Surrogate-model predictions

Compound  Functional  Remark  Interfacial work of separation [J m-2]
tetragonal AlGaAs2(100) [zincblende (110)] on a tetragonal PbTiO3(100) substrate  surrogate r²SCAN+rVV10  -  1.06
orthorhombic SrNbO3(010) on a cubic InP(110) substrate  surrogate r²SCAN+rVV10  this method failed a lab check: work of separation  1.22
rhombohedral RbTbSe2(10-14) on a cubic CeO2(111) substrate  surrogate r²SCAN+rVV10  -  0.62
CsCl-type PrCd(100) on a hexagonal Ti(10-10) substrate  surrogate r²SCAN+rVV10  -  2.67
hexagonal TiSe(10-10) on a wurtz-stannite Cu2CdSiSe4(110) substrate  surrogate r²SCAN+rVV10  this method failed a lab check: work of separation  0.31
Na(110)–BiOCl(001) interface  surrogate r²SCAN+rVV10  this method failed a lab check: a work of adhesion's change between two substrates  0.64
fcc Cu(100) on a zircon-type CaCrO4(101) substrate  surrogate r²SCAN+rVV10  this method failed a lab check: work of separation  0.83
D022 NbGa3(001) on a tetragonal TaMoN(001) substrate  surrogate r²SCAN+rVV10  -  1.97
rhombohedral NiS(10-11) on an orthorhombic Ta3N5(110) substrate  surrogate r²SCAN+rVV10  this method failed a lab check: work of separation  1.03
tetragonal Cu2CdSnS4(001) on a hexagonal CuAlO2(10-10) substrate  surrogate r²SCAN+rVV10  -  0.39
tetragonal Nb3B2(111) on a rutile IrO2(101) substrate  surrogate r²SCAN+rVV10  -  5.03
tetragonal NbTe4(100) on a cubic Ge(111) substrate  surrogate r²SCAN+rVV10  this method failed a lab check: work of separation  0.89